These calculated values have been blurred a little, so none is exact

approximate HSE06 run on wurtzite BeO, -2 state of Zn_Be–V_Be pair finished: diffusion barrier (within the (0 0 1) plane) = 1.24 eV
approximate HSE06 run on diamond cubic Si (Fd-3m), complex of a Ga atom occupying a Si site and a Cr_i interstitial finished: ε(+1/0) − E_V = 0.44 eV
approximate HSE06 run on C-type Sc2O3, Zr on Sc's site next to interstitial H finished: thermodynamic charge transition level (0/-2) from the valence band = 5.63 eV
approximate HSE06 run on α-Al2O3, first-neighbour pair formed by one Ti atom in place of a host Al atom and a single Zn atom replacing Al finished: binding energy of the complex formed via Ti_Al(-1) + Zn_Al(-1) → Ti_Al–Zn_Al(-2) = -0.72 eV
approximate HSE06 run on β-Si3N4, first-neighbour pair formed by one Mg atom in place of a host Si atom and C substituting for Si finished: stabilization energy of the pair in C_Si(0) + Mg_Si(-1) → C_Si–Mg_Si(-1) = 1.49 eV
approximate HSE06 run on zinc-blende InP, Zn on the In sublattice paired with S substituting for P at nearest-neighbour distance finished: binding energy when E_F lies at mid-gap = 0.72 eV
approximate HSE06 run on bulk 2H-MoS2, Nb at a site normally held by Mo next to C occupying one S site finished: binding energy (positive if they attract) (Fermi level at the conduction band's bottom) = -0.2 eV
approximate HSE06 run on zinc-blende GaAs (F-43m), nearest-neighbor pair of Sn at a Ga site and an O_As substitution finished: binding energy evaluated at mid-gap = 0.43 eV